Estimates for ideal, clean interfaces

ML-r2SCAN+rVV10 run on Ir(111) bonded to CrB-type TaB(101) (remark: this method has passed no lab check, and failed one on pairs that react) finished: reversible work per unit area to separate the interface into two free surfaces = 5.2 J m⁻²
ML-r2SCAN+rVV10 run on Pm-3m TmMg(110) on Pm-3m HfRu(100) finished: work per unit area to separate the interface into two free surfaces = 4 J m⁻²
ML-r2SCAN+rVV10 run on Cu2WS4(001) covered by PtSi(011) (remark: this method failed a lab check: work of separation) finished: work per unit area to separate the interface into two free surfaces = 0.6 J m⁻²
ML-r2SCAN+rVV10 run on YNbO4(010) covered by TiGa3(112) (remark: this method failed a lab check: work of separation) finished: work per unit area to separate the interface into two free surfaces = 1.1 J m⁻²
ML-r2SCAN+rVV10 run on TiAl3(101) covered by BaAg5(11-21) finished: work per unit area to separate the interface into two free surfaces = 2.2 J m⁻²
ML-r2SCAN+rVV10 run on NbSe2(0001) covered by RuAl(100) finished: work per unit area to separate the interface into two free surfaces = 2.7 J m⁻²
ML-r2SCAN+rVV10 run on HfTe2(0001) covered by PdHg(110) finished: work per unit area to separate the interface into two free surfaces = 0.7 J m⁻²
ML-r2SCAN+rVV10 run on CuAl2(101) covered by Fe(100) finished: work per unit area to separate the interface into two free surfaces = 3.7 J m⁻²
ML-r2SCAN+rVV10 run on ZnRh2O4(110) covered by IrO2(100) (remark: this method failed a lab check: work of separation) finished: work per unit area to separate the interface into two free surfaces = 2.6 J m⁻²
ML-r2SCAN+rVV10 run on Mg2Si(110) covered by YSi(010) (remark: this method failed a lab check: work of separation) finished: work per unit area to separate the interface into two free surfaces = 1.7 J m⁻²
ML-r2SCAN+rVV10 run on BaO(100) covered by V3Sb(100) (remark: this method failed a lab check: work of separation) finished: work per unit area to separate the interface into two free surfaces = 1.5 J m⁻²
ML-r2SCAN+rVV10 run on Fd-3m LuRh2(111) on Pm-3m Ti3InN(111) finished: work per unit area to separate the interface into two free surfaces = 4.9 J m⁻²
ML-r2SCAN+rVV10 run on Cmcm ZrSi(111) on Fm-3m ThGe(100) finished: work per unit area to separate the interface into two free surfaces = 2.1 J m⁻²
ML-r2SCAN+rVV10 run on LaInO3(100) covered by NaInSe2(10-14) finished: work per unit area to separate the interface into two free surfaces = 0.8 J m⁻²
ML-r2SCAN+rVV10 run on YF3(010) covered by Bi2SiO5(110) finished: work per unit area to separate the interface into two free surfaces = 0.3 J m⁻²
ML-r2SCAN+rVV10 run on K2SiF6(110) covered by NiSi2(110) (remark: this method failed a lab check: work of separation) finished: work per unit area to separate the interface into two free surfaces = 0.3 J m⁻²
ML-r2SCAN+rVV10 run on RbTbSe2(0001) covered by BaZnF4(110) finished: work per unit area to separate the interface into two free surfaces = 0.5 J m⁻²
ML-r2SCAN+rVV10 run on NiSb2(010) covered by Nb(110) finished: work per unit area to separate the interface into two free surfaces = 2.5 J m⁻²
ML-r2SCAN+rVV10 run on Ti(0001) bonded to molybdenum disilicide-type MoSi2(001) (remark: this method has passed no lab check, and failed one on pairs that react) finished: reversible work per unit area to separate the interface into two free surfaces = 4.6 J m⁻²
ML-r2SCAN+rVV10 run on InAs(110) covered by Cr2AlC(10-10) (remark: this method failed a lab check: work of separation) finished: work per unit area to separate the interface into two free surfaces = 1.2 J m⁻²
ML-r2SCAN+rVV10 run on V3B4(001) covered by Cu3Sn(021) finished: work per unit area to separate the interface into two free surfaces = 3.4 J m⁻²
ML-r2SCAN+rVV10 run on LaRu2(100) covered by Na(100) finished: work per unit area to separate the interface into two free surfaces = 1.2 J m⁻²
ML-r2SCAN+rVV10 run on Nb(110) bonded to anti-CdI2-type Nb2C(01−12) (remark: this method has passed no lab check, and failed one on pairs that react) finished: reversible work per unit area to separate the interface into two free surfaces = 3.7 J m⁻²
ML-r2SCAN+rVV10 run on I4/mmm Pa(110) on Pm-3m CsHgF3(100) (remark: this method failed a lab check: work of separation) finished: work per unit area to separate the interface into two free surfaces = 5.2 J m⁻²
ML-r2SCAN+rVV10 run on P63mc Ru7B3(11-20) on Fm-3m NdTe(100) finished: work per unit area to separate the interface into two free surfaces = 2.7 J m⁻²
ML-r2SCAN+rVV10 run on ZnTe(110) covered by ZrB12(110) (remark: this method failed a lab check: work of separation) finished: work per unit area to separate the interface into two free surfaces = 1.3 J m⁻²
ML-r2SCAN+rVV10 run on hexagonal NbN(10-11) covered by VB(001) finished: work per unit area to separate the interface into two free surfaces = 7.1 J m⁻²
ML-r2SCAN+rVV10 run on Ru(0001) on Ti-ended Ti2AlC(0001) (211 MAX structure) (remark: this method has passed no lab check, and failed one on pairs that react) finished: reversible work per unit area to separate the interface into two free surfaces = 5.6 J m⁻²
ML-r2SCAN+rVV10 run on P63/mmc Re(0001) on C2/c Cu6Sn5(001) finished: work per unit area to separate the interface into two free surfaces = 3 J m⁻²
ML-r2SCAN+rVV10 run on Cmcm TaB(010) on Cmce P(010) (remark: this method failed a lab check: work of separation) finished: work per unit area to separate the interface into two free surfaces = 2.8 J m⁻²
ML-r2SCAN+rVV10 run on TlSbTe2(11-20) covered by WB(001) (remark: this method failed a lab check: work of separation) finished: work per unit area to separate the interface into two free surfaces = 1.3 J m⁻²
ML-r2SCAN+rVV10 run on Ba2CaWO6(001) covered by ScF3(100) finished: work per unit area to separate the interface into two free surfaces = 1.6 J m⁻²